Machine-learning estimates, not calculations

alpha-Al2O3 in R-3c, Mg on Al's site next to P on O's site / ML-predicted HSE06 (remark: shallow levels aren't counted) / transition level above valence band (+3/+2): 1.44 eV
CuAu-I ordered InGaAs2, Ba_{Ga}-Zr_{In} associate, an ordered alloy / ML-estimated HSE06 / binding energy (positive if they attract) (Fermi level at the conduction band's bottom): 0.35 eV
m-zirconia, In_{Zr}-Se_{O} associate / surrogate HSE06 (remark: shallow levels aren't counted) / transition level below conduction band (+1/-1): 3.3 eV
InGaZnO4 (IGZO) in P2/m, no. 10, Hf_{Ga}-O_{i} associate, an ordered alloy / ML-estimated HSE06 / binding energy (positive if they attract) (between neutral defects): 0.69 eV
2H-molybdenum disulfide in P63/mmc, no. 194, C interstitial adjacent to the vanadium interstitial / ML-predicted HSE06 (remark: shallow levels aren't counted) / transition level below conduction band (0/-1): 0.12 eV
o-hafnium oxide in Pca21, no. 29, Al_{Hf}-In_{Hf} associate / estimated HSE06 (remark: shallow levels aren't counted) / transition level above valence band (0/-2): 1.44 eV
α-quartz germanium dioxide, Al_{Ge}-I_{O} associate / ML-predicted HSE06 (remark: shallow levels aren't counted) / transition level below conduction band (+3/+2): 4.76 eV
diamond-cubic silicon, Ru diffusing interstitially, singly positive / estimated r2SCAN / migration barrier: 0.85 eV
sphalerite zinc selenide, P_{Zn}-Be_{i} associate / estimated HSE06 / binding energy (positive if they attract) (between neutral defects): 1.88 eV
wurtzite GaN in P63mc, I on N's site next to Ta on Ga's site / ML-HSE06 / binding energy (positive if they attract) (I_N(+2) + Ta_Ga(0) → I_N–Ta_Ga(+2)): 0.69 eV
zincblende aluminum arsenide in F-43m, no. 216, S_{As}-C_{i} associate / ML-estimated HSE06 / binding energy (positive if they attract) (S_As(+1) + C_i(-2) → S_As–C_i(-1)): 1.54 eV
C in Fd-3m, N on C's site next to interstitial Ni / ML-HSE06 (remark: shallow levels aren't counted) / transition level above valence band (+1/0): 2.24 eV
BN in F-43m, Si on B's site next to Sr on B's site / surrogate HSE06 / binding energy (positive if they attract) (Si_B(+1) + Sr_B(0) → Si_B–Sr_B(+1)): 0.33 eV
wurtzite BeO in P63mc, Ag on Be's site next to Se on O's site / estimated HSE06 (remark: shallow levels aren't counted) / transition level above valence band (0/-1): 3.46 eV
B1 magnesium oxide, Ga_{Mg}-S_{O} associate / ML-predicted HSE06 / binding energy (positive if they attract) (Ga_Mg(-1) + S_O(0) → Ga_Mg–S_O(-1)): 0.68 eV
diamond-cubic germanium, Sb_{Ge}-Cu_{i} associate / ML-HSE06 / binding energy (positive if they attract) (Sb_Ge(+1) + Cu_i(+1) → Sb_Ge–Cu_i(+2)): -0.32 eV
rhombohedral lanthanum aluminate, As diffusing interstitially, triply positive / ML-estimated HSE06 / migration barrier: 1.77 eV
2H-WSe2 in P63/mmc, Ge on W's site next to interstitial Co / estimated HSE06 / binding energy (positive if they attract) (Ge_W(-2) + Co_i(+1) → Ge_W–Co_i(-1)): 1 eV
zinc-blende GaAs in F-43m, Br on As's site next to In on Ga's site / surrogate HSE06 / binding energy (positive if they attract) (Br_As(0) + In_Ga(0) → Br_As–In_Ga(0)): 0.29 eV
4H-silicon carbide in P63mc, no. 186, Sn atom occupying a C lattice site adjacent to a vanadium atom occupying a Si lattice site / surrogate HSE06 / binding energy (positive if they attract) (Sn_C(0) + vanadium_Si(-1) → Sn_C–vanadium_Si(-1)): 0.69 eV
low quartz (silica), As_{O}-Mg_{Si} associate / estimated HSE06 (remark: shallow levels aren't counted) / transition level above valence band (-2/-3): 6.12 eV
β-gallium oxide in C2/m, no. 12, Fe_{Ga}-Hf_{Ga} associate / ML-HSE06 / binding energy (positive if they attract) (Fermi level at the host's own trapped hole's level): -0.34 eV
A-type lanthanum oxide, P_{La}-V_{O} associate / ML-predicted HSE06 / binding energy (positive if they attract) (between neutral defects): 0.71 eV
wurtzite aluminum nitride, Ge diffusing interstitially, doubly positive / ML-r2SCAN / migration barrier: 1.24 eV
HfZrO4 (HZO) in Pc, no. 7, Cd_{Hf}-La_{Zr} associate, an ordered alloy / ML-estimated HSE06 (remark: shallow levels aren't counted) / transition level above valence band (-1/-3): 1.45 eV
wurtzite zinc oxide, Mn_{Zn}-N_{i} associate / estimated HSE06 / binding energy (positive if they attract) (Mn_Zn(0) + N_i(+1) → Mn_Zn–N_i(+1)): 0.79 eV
tetragonal strontium titanate, N diffusing interstitially, singly positive / ML-estimated HSE06 / migration barrier: 1.35 eV
zincblende SiGe in F-43m, no. 216, H_{i}-Si_{i} associate, an ordered alloy / surrogate HSE06 / binding energy (positive if they attract) (between neutral defects): 2 eV
GaSb in F-43m, Y migration by the vacancy mechanism, zinc-blende, on Ga's site, paired with a vacancy of Ga, charge -1 / ML-predicted HSE06 / migration barrier: 1.97 eV
zircon-type ZrSiO4, La diffusing interstitially, triply positive / ML-estimated r2SCAN / migration barrier: 1.41 eV
YOF in R-3m, Si migration by the interstitial mechanism, rhombohedral, charge +2 / surrogate r2SCAN / migration barrier: 1.74 eV
beta-silicon nitride, Ti_{Si}-C_{i} associate / estimated HSE06 / binding energy (positive if they attract) (between neutral defects): 0.83 eV